Neural-network predictions for materials that may not exist (not first-principles results):

When amorphous silicon aluminum oxynitride (Al/(Si+Al) = 0.09, N/(N+O) = 0.37) is calculated with ML-r²SCAN (remark: a learned potential made the glass), the predicted gap with tail states is 3.77 eV.

When Pna21 BeSiN2(010) on P312 SrGeTeO6(0001) is calculated with ML-r²SCAN+rVV10 with HSE06 band edges, the valence offset (film less substrate) is -0.55 eV.

We ran ML-r²SCAN on ordered CsSn0.5Ge0.5 in #112 (temperature: 300) and found that its mean lattice thermal conductivity with one isotope of each element at 300 K by the Boltzmann equation in r2SCAN is 0.240 W/(m K).

When Ga2SiTe in #122 (temperature: 300) is calculated with ML-r²SCAN, the mean lattice thermal conductivity with one isotope of each element at 300 K by the Boltzmann equation in r2SCAN is 12.7 W/(m K).

When CaZrInCl6 in #163 is calculated with ML-r²SCAN+rVV10, the predicted band gap is 0.77 eV.

When NiMoGa2 in P4/mmm is calculated with ML-r²SCAN, the plasma frequency is 4.54 eV.

We ran ML-r²SCAN on O2Mo2Be3As2 in P-3m1 and found that its predicted band gap is 0.00 eV.

We ran ML-r²SCAN on a learned potential's paths on v_{As} migration in Mo2As in #141 (path: the easiest) and found that its migration barrier is 1.18 eV.

When the ScZr7N8(11-2) surface in #12 is calculated with ML-r²SCAN, the adsorption energy of O by r2SCAN is -1.29 eV.

When orthorhombic TiSi(110) covered by cubic AlAs(100) is calculated with ML-r²SCAN+rVV10 (remark: this method failed a lab check), the work of separation is 1.89 J/m².

We ran ML-r²SCAN+rVV10 on amorphous C68H17Si15 at 2.236 g/cm³ (remark: a learned potential made the glass) and found that its formation energy is 0.39 eV/atom.

We ran ML-r²SCAN with HSE06 band edges on Mn in an interstitial position in ordered Mg0.5Zn0.5O in #26 (optimal growth conditions for forming the defect) (remark: further charges may be stable) and found that its formation energy with Fermi level in mid gap is 1.60 eV.

When NbNiAuZn in P4mm is calculated with ML-r²SCAN, the energy of formation is -0.20 eV per atom.

We ran ML-HSE on CuSH in #148 and found that its predicted band gap is 2.59 eV.

We ran ML-r²SCAN+rVV10 on amorphous Sn0.67Zn0.18Ga0.15O1.75 (remark: a learned potential made the glass) and found that its density is 6.32 g/cm³.

We ran ML-HSE on Be2MnCrN4 in #59 and found that its predicted band gap is 1.04 eV.